monoclinic Ra2Mg3H10 (C2/m, no. 12) was studied in ML-r²SCAN, where its electronic part of the relative permittivity (εel) equals 4.0.
MgGaAsS (R3m) was studied in ML-r²SCAN, where its electronic part of the relative permittivity (εel) equals 6.8.
tetragonal BaWO4 (barium tungstate) (I41/a, no. 88) was studied in ML-r²SCAN, where its electronic part of the relative permittivity (εel) equals 3.2.
tetragonal Sr2CaTi3Mn3V9O36 (P42/nnm, no. 134) was studied in ML-r2SCAN+U and HSE06, where its electronic part of the relative permittivity (εel) equals 4.3.
rhombohedral NdGa3(BO3)4 (neodymium gallium borate) (R32, no. 155) was studied in ML-r2SCAN and r2SCAN+rVV10, where its electronic part of the relative permittivity (εel) equals 3.4.
triclinic ZnScAlTe3Se (P1, no. 1) was studied in ML-r2SCAN and r2SCAN+rVV10, where its electronic part of the relative permittivity (εel) equals 7.6.
Within ML-r²SCAN, NZP-type KHf2(PO4)3 is found to have an electronic part of the relative permittivity (εel) of 2.7.
Mg(IO3)2 (P21) was studied in ML-r²SCAN, where its electronic part of the relative permittivity (εel) equals 3.5.
Within ML-r²SCAN, tetragonal Ca4WN4Se (I-4, no. 82) is found to have an electronic part of the relative permittivity at the r²SCAN level of 5.0.
Within ML-HSE, CuV(PO4)2 (P21/m) is found to have an electronic part of the relative permittivity (εel) of 3.6.
Ba2SiO4 (P-1) was studied in ML-r²SCAN, where its electronic part of the relative permittivity (εel) equals 3.2.
monoclinic NaLi4LaSn3P4S16 (C2, no. 5) was studied in ML-HSE, where its electronic part of the relative permittivity (εel) equals 5.6.
monoclinic C20H14OS (P21/m, no. 11) was studied in ML-r2SCANh, where its electronic part of the relative permittivity (εel) equals 3.3.
hexagonal Mn3RuI8 (P63mc, no. 186) was studied in ML-r²SCAN, where its electronic part of the relative permittivity at the r²SCAN level equals 5.5.
Bi2O5 (P21) was studied in ML-r²SCAN, where its electronic part of the relative permittivity at the r²SCAN level equals 7.3.
Within ML-HSE06, on the structure from r2SCAN+U, CuZnO2 (P42/mmc) is found to have an electronic part of the relative permittivity (εel) of 4.5.
Within ML-r²SCAN, triclinic CaTiO4 (P-1, no. 2) is found to have an electronic part of the relative permittivity (εel) of 4.0.
Within ML-r2SCAN+U+rVV10 and HSE06, monoclinic RbIn3CuAg3Br8 (C2/c, no. 15) is found to have an electronic part of the relative permittivity (εel) of 4.7.
tetragonal MnGeO4 (I41md, no. 109) was studied in ML-r2SCANh, where its electronic part of the relative permittivity (εel) equals 6.0.
Within ML-HSE, monoclinic AlO4N2H4Cl3 (C2/c, no. 15) is found to have an electronic part of the relative permittivity (εel) of 2.4.
Within ML-r2SCAN and r2SCAN+rVV10, Bi2Te3 (Cc) is found to have an electronic part of the relative permittivity (εel) of 24.
SrZnTi2O6 (C2/c) was studied in ML-r²SCAN, where its electronic part of the relative permittivity (εel) equals 3.7.
monoclinic Sc2Hf2O7 (C2/m, no. 12) was studied in ML-HSE, where its electronic part of the relative permittivity (εel) equals 3.4.
Gd3TeO6(BO3) (P63) was studied in ML-r2SCAN and HSE06, where its electronic part of the relative permittivity (εel) equals 3.6.